# A fitted model's guesses for real and hypothetical materials (not simulated directly)

tetragonal Pd2Pt3Sr3 (I-42d); ML-DFT-r2SCAN; θD 217 K
orthorhombic Ca2O3Sr (Immm); ML-DFT-HSE06; optical refractive index 1.8
monoclinic Ga7O14Pt3 (C2); ML-r2SCAN+U and HSE06; 12 component of the elastic stiffness tensor in Voigt notation 134 GPa
tetragonal Ca4Zn (I4/mmm); ML-DFT-r2SCAN; 11 component of the elastic stiffness tensor in Voigt notation 41 GPa
monoclinic BiPd15Si2Zn8 (C2/m); ML-DFT-r2SCAN; 12 component of the elastic stiffness tensor in Voigt notation 128 GPa
tetragonal Cu3La2Si5 (P4mm); ML-DFT-r2SCAN; electronic density of states at the Fermi level N(EF) 0.24 per eV per atom
Sr6Mg9S17 (P4332); ML-DFT-r2SCAN; largest gap in the vibrational density of states (VDOS) 18 cm^-1
rhombohedral C4CdGeHg2O12 (R3); ML-r2SCAN + SOC; r2SCAN band gap with spin-orbit coupling 2.4 eV